Estimates, from a fitted model

Columns: ML-estimated highest phonon frequency [cm⁻¹]; ML-estimated formation enthalpy [eV per atom]; ML-estimated thermal conductivity κ [W/(cm K)]; ML-estimated bulk modulus [GPa]; ML-estimated melting point [K]
LaTaN2 = 653 -1.53 0.143 196 2600
CsLaO2 = 398 -2.86 0.0194 67 1900
Ba₂CuSb₄SeO₁₆ = 939 -1.80 0.0221 71 1400
Na5V3O10 = 932 -2.35 0.0248 46.2 1000
Sr₂As₀.₅V₁.₅O₇ = 962 -2.83 0.0176 69 1400
RbAlH₂CO₅ = 3039 -2.05 0.0154 38.4 890
Cs₃FeSe₃ = 264 -1.15 0.0061 15.3 970
triclinic Sr₃CaNi₂W₂S₁₂ (P1, #1) = 475 -1.28 0.0093 53 1400
orthorhombic MnHfO₃ (Pnma, #62) = 696 -3.11 0.0323 173 2200
ZnPb₀.₇Sn₀.₃O₃ = 638 -1.46 0.0328 158 1400
Cs2TaF6 = 589 -3.28 0.0102 20.2 900
La₄Lu₂CuO₁₀ = 664 -3.44 0.0237 131 2200
Dy3Fe3SO12 = 953 -2.66 0.0345 147 1600
Zn₂Cd(ClO)₂ = 595 -1.57 0.0188 62 1100
Sr2ScBiO5 = 671 -2.82 0.0166 91 1800
Sr₃CaNb₂O₉ = 825 -3.25 0.0212 124 2300
ErCl₁₂ = 542 -0.88 0.0115 8.7 310
O5Pb2Pt = 659 -0.94 0.0308 118 1300
monoclinic yttrium tungstate (Y₂W₃O₁₂) (C2/c, #15) = 973 -2.77 0.0274 68 1500
TaBr₂O = 634 -1.80 0.0247 39.3 1100
V₂Ga₂CaO₈F₂ = 967 -2.67 0.0233 96 1400
cubic PdRhAs (F-43m, #216) = 271 -0.50 0.183 173 1400
SrNbSe3 = 259 -1.45 0.0111 56 1500
OsSeS = 412 -0.46 0.130 194 1800